Calculated results with some random noise added

{"formula": "anatase titanium(IV) oxide", "sg": "I41/amd", "case": "Al_Ti-H_i associate", "xc": "approximate HSE", "donor level (1+/0) below Ec [eV]": 2.48}
{"formula": "β-gallium sesquioxide", "case": "Be_Ga-v_Ga associate", "xc": "approximate HSE", "remark": "Be_Ga–v_Ga(0) can rearrange into a lower defect; Be_Ga–v_Ga can rearrange into a lower defect", "transition level (0/2-) below Ec [eV]": 2.98}
{"formula": "CuAu-I ordered InGaAs2", "sg": "P-4m2", "case": "C_As-Zn_Ga associate, atomically ordered alloy", "xc": "approximate HSE", "remark": "at or just beyond a band edge in HSE06", "double acceptor level (1-/2-) below Ec [eV]": 0.76}
{"formula": "wurtzite beryllium monoxide", "case": "B_Be-v_Be associate", "xc": "approximate HSE", "acceptor level (0/1-) below Ec [eV]": 7.99}
{"formula": "beta-trisilicon tetranitride", "case": "C_Si-O_N associate", "xc": "approximate HSE", "remark": "some electrons of C_Si–O_N(-3) may be the host's own; C_Si–O_N(-7) can rearrange into a lower defect; the host may rearrange around C_Si–O_N(-7); C_Si–O_N(-7) may not be converged; some electrons of C_Si–O_N(-7) may be the host's own", "transition level (3-/7-) below Ec [eV]": 0.27}
{"formula": "ferroelectric orthorhombic hafnium(IV) oxide", "case": "N_O-Sr_Hf associate", "xc": "approximate HSE", "acceptor level (0/1-) below Ec [eV]": 3.88}
{"formula": "monoclinic ZrO2", "sg": "P21/c", "case": "C on O's site next to Sr on Zr's site", "xc": "approximate HSE", "transition level (2-/4-) below Ec [eV]": 0.97}
{"formula": "4H-SiC", "sg": "P63mc", "case": "N on C's site next to a vacancy of C", "xc": "approximate HSE", "double donor level (2+/1+) below Ec [eV]": 2.15}